Estimates for ideal, clean interfaces

Within estimated r2SCAN+rVV10, the perovskite Ti3AlC(100)/orthorhombic Ca2Ge(100) interface (remark: this method failed a lab check: work of separation) is found to have an ideal work of separation of 1.52 J m-2. the hexagonal Tc(10-11)/hexagonal WS2(0001) interface was studied in estimated r2SCAN+rVV10 (remark: this method failed a lab check: work of separation), where its ideal work of separation equals 1.28 J m-2. Within estimated r2SCAN+rVV10, Fe(110) on TiO2-ended SrTiO3(001) (cubic perovskite structure) (remark: this method failed a lab check: a work of adhesion's change between two substrates) is found to have an ideal work of separation of 1.95 J m-2. the perovskite CaSnO3(010)/tetragonal LaOF(100) interface was studied in estimated r2SCAN+rVV10, where its ideal work of separation equals 1.31 J m-2. I41/a BaAu2O4(100) on P21/c HfO2(10-1) was studied in estimated r2SCAN+rVV10, where its ideal work of separation equals 2.26 J m-2. the tetragonal Ta2Si(211)/bcc Na(111) interface was studied in estimated r2SCAN+rVV10, where its ideal work of separation equals 1.29 J m-2. Within estimated r2SCAN+rVV10, the orthorhombic Ag3Sn(001)/hexagonal WC(10-10) interface is found to have an ideal work of separation of 1.87 J m-2. Within estimated r2SCAN+rVV10, the D03 Fe3Al(100)/orthorhombic Ba2PdF6(100) interface (remark: this method failed a lab check: work of separation) is found to have an ideal work of separation of 1.25 J m-2. Within estimated r2SCAN+rVV10, the bcc Nb(110)/tetragonal TiAl3(001) interface is found to have an ideal work of separation of 3.97 J m-2. Within estimated r2SCAN+rVV10, the rhombohedral KPrO2(0001)/enargite Cu3AsS4(010) interface is found to have an ideal work of separation of 0.54 J m-2. Within estimated r2SCAN+rVV10, Zr(0001) bonded to HfSi2(111) (C49 structure) (remark: this method has passed no lab check, and failed one on pairs that react) is found to have an ideal work of separation of 3.77 J m-2. the rhombohedral BiAlO3(11-20)/cubic LaAlO3(110) interface was studied in estimated r2SCAN+rVV10, where its ideal work of separation equals 3.69 J m-2. the fluorite-type NiSi2(110)/trigonal SrZn2P2(0001) interface was studied in estimated r2SCAN+rVV10 (remark: this method failed a lab check: work of separation), where its ideal work of separation equals 0.86 J m-2. Within estimated r2SCAN+rVV10, the cubic Sc3InN(110)/cuprite Cu2O(110) interface (remark: this method failed a lab check: work of separation) is found to have an ideal work of separation of 3.93 J m-2. Within estimated r2SCAN+rVV10, the tetragonal WSi2(001)/orthorhombic BaBr2(101) interface (remark: this method failed a lab check: work of separation) is found to have an ideal work of separation of 0.48 J m-2. the hexagonal Zr(10-11)/cubic FeCo(110) interface was studied in estimated r2SCAN+rVV10, where its ideal work of separation equals 4.33 J m-2.